A fitted model's guesses for real and hypothetical materials

When MgLa2O4 [R-3m] is calculated with ML-r2SCAN+rVV10, the incompressibility is 133 GPa.
We ran ML-r2SCAN on Ca3MoO6 [Fm-3m] and found that its ε_∞ (r2SCAN) is 4.18.
When Ba3NdRu2O9 [P63/mmc] is calculated with ML-r2SCAN and HSE06, the static dielectric constant ε_0 is 26.7.
When ML PdSe2 contacted by Cu(111) is calculated with ML-r2SCAN+rVV10 with HSE06 band edges (remark: this method failed a lab check), the n-type Schottky barrier is 0.91 eV.
We ran ML-r2SCAN on Ba4Sn2Cu [C2/m] and found that its ω_p is 1.39 eV.
We ran ML-r2SCAN on Tb5As4In [Immm] and found that its modulus of rigidity is 48.1 GPa.
When ErRh2Si3 [P6/mmm] is calculated with ML-r2SCAN, the modulus of rigidity is 77 GPa.
We ran ML-HSE06 on a learned potential's paths on beryllium vacancy (V_Be) diffusion in BeS [F-43m] (ion charge: 2, path: the easiest) and found that its activation barrier for hopping is 1.66 eV.
We ran ML-r2SCAN+rVV10 with HSE06 band edges on ZnSiAs2(110) covered by YB4(100) (remark: this method failed a lab check) and found that its n-type Schottky barrier is 0.95 eV.
When amorphous Sc56Si27Ta10Y7 oxide is calculated with an ML model of a learned potential, the density is 4.06 g/cm3.
We ran ML-r2SCAN+rVV10 on La5Sb4Te [Immm] and found that its modulus of rigidity is 33.6 GPa.
When AsO2F [Cmmm] is calculated with ML-r2SCAN+rVV10, the incompressibility is 107 GPa.